Calculated results with some random noise added

Ti on Hf's site next to Y on Hf's site in HfZrO4 (space group Pc) (an ordered alloy) was studied in approximate HSE06 (remark: the host may rearrange around Ti_Hf–Y_Hf(+1)), where its binding energy (positive if they attract) (Ti_Hf(+1) + Y_Hf(0) → Ti_Hf–Y_Hf(+1)) equals 0.09 eV.